Surrogate-model predictions

Calculations on the Ni-on-Hf substitution and the Cu_i defect on neighbouring sites in monoclinic HfO2 with estimated HSE06 (remark: shallow levels aren't counted) yield a transition level above valence band (+1/0) of 1.35 eV.
Calculations on a nearest-neighbor pair of substitutional tin on the silicon sublattice and gallium at an oxygen site in α-quartz SiO2 in P3221 with ML-HSE06 yield a binding energy for E_F pinned at the conduction band's bottom of -0.3 eV.
Calculations on Si-site vanadium complexed with C-site Ge in 4H-silicon carbide in P63mc with ML-estimated HSE yield an Eb ((Ge_C-vanadium_Si)^- from Ge_C^0 + vanadium_Si^-, energy released on pairing) of 0.34 eV.
Calculations on vacancy-mediated Zr_Be (V_Be partner) in the 0 charge state in BeO in P63mc (wurtzite) with ML-predicted r2SCAN yield a long-range migration barrier of 2.97 eV.
Calculations on mobile interstitial Fe in charge state 0 in anatase TiO2 with estimated HSE06 yield a migration barrier of 0.67 eV.
Calculations on one Mn atom in an interstitial position and Sr at a site normally held by Ga side by side in monoclinic Ga2O3 with ML-HSE06 (remark: shallow levels aren't counted) yield a transition level above valence band (0/-1) of 3.99 eV.
Calculations on a single Be atom replacing B paired with Y substituting for B at nearest-neighbour distance in zinc-blende BAs with ML-estimated HSE06 yield a binding energy of the complex formed via Be_B(-1) + Y_B(0) + h⁺ → Be_B–Y_B(0) of 0.32 eV.
With surrogate r2SCAN, we obtain for tantalum migration by the interstitial mechanism in GaSb in F-43m (zinc-blende, charge +2) an activation energy for migration of 1.59 eV.
With ML-predicted HSE06, we obtain for a complex of S in place of one O atom and Zr in place of one Y atom in cubic Y2O3 in Ia-3 a binding energy in the neutral charge state of 0.57 eV.
With estimated HSE06, we obtain for sodium substituting for tungsten next to a beryllium interstitial in 2H-WS2 in P63/mmc (remark: shallow levels aren't counted) a location of ε(0/-1) above the valence band edge of 0.44 eV.
Calculations on the V_Ca defect in the first coordination shell of substitutional Li on the Ca site in CaF2 in Fm-3m with surrogate HSE06 yield a binding energy of the 0 complex of 1.05 eV.
Calculations on interstitial Pd diffusion in Si in Fd-3m (diamond-cubic, charge +1) with ML-predicted r2SCAN yield a migration energy of 0.24 eV.